{"compound": "β-Ga₂O₃/β-Al₀.₂₅Ga₁.₇₅O₃ heterostructure, strained to β-Al₀.₅Ga₁.₅O₃ (001)", "method": "an ML model of a dielectric-dependent hybrid + SOC", "remark": "this method failed a lab check", "E_v(first layer) - E_v(second layer) [eV]": 0.00}
{"compound": "SrMg₂O₄", "space_group": "Fmmm, no. 69", "system": "(011) face", "method": "an ML model of the study of adsorption in HSE06+D4 (starting from r²SCAN's structures)", "adsorption energy E_ads of OH calculated using HSE06 with the D4 dispersion correction [eV]": 0.90}
{"compound": "BaSc₄Al₅", "space_group": "P4/mmm, no. 123", "system": "(110) face", "method": "an ML model of the study of adsorption in HSE06+D4 (starting from r²SCAN's structures)", "O adsorption energy (HSE06+D4) [eV]": -2.91}
{"compound": "a-Se₀.₅₆Te₀.₄₂Ge₀.₀₂", "method": "ML-r²SCAN+rVV10", "remark": "a learned potential made the glass", "modulus of elasticity [GPa]": 15.9}
{"compound": "CuGa₂O₂(NO₄)", "space_group": "C2, no. 5", "system": "(201) face", "method": "ML-r2SCAN", "VBM depth below vacuum [eV]": 6.02}
{"compound": "Al₀.₈₇₅Ga₀.₁₂₅P₀.₈₁₂₅Sb₀.₁₈₇₅/AlP₀.₉₃₇₅Sb₀.₀₆₂₅ heterostructure, strained to GaAs₀.₇₅Sb₀.₂₅ (110)", "method": "ML-HSE06 + SOC", "remark": "this method failed a lab check", "E_c(second layer) - E_c(first layer) [eV]": -0.13}
{"compound": "RaGeClF₃", "space_group": "P2₁3, no. 198", "method": "ML-r²SCAN+rVV10", "modulus of rigidity [GPa]": 14.0}
{"compound": "NiLa3", "space_group": "Cmmm", "system": "(001) surface", "method": "ML-BEEF-vdW, on RPBE's structures", "BEEF-vdW hydrogen adsorption energy E_ads [eV]": -0.76}